1. Sr2GaSbS5 [Cmc21]: ML-r2SCAN+rVV10 B_0 49.0 GPa
2. Ti2NbC3 [Immm]: ML-r2SCAN meta-GGA B_0 286 GPa
3. orthorhombic Ti₄Ac₂O₁₁ [Imm2]: ML-r2SCAN meta-GGA B_0 157 GPa
4. monoclinic Co₇MnTa₂SrB₆ [C2]: ML-r2SCAN meta-GGA B_0 195 GPa
5. tetragonal Pt₅HfSc₄ [P4/mmm]: ML-r2SCAN meta-GGA B_0 156 GPa
6. monoclinic Ti₄Sc₃N₈ [C2]: ML-r2SCAN meta-GGA B_0 228 GPa
7. orthorhombic ReB₃W₂ [Cmcm]: ML-r2SCAN meta-GGA B_0 365 GPa
8. orthorhombic Ir₇Bi₃ [Cmmm]: ML-r2SCAN+rVV10 B_0 125 GPa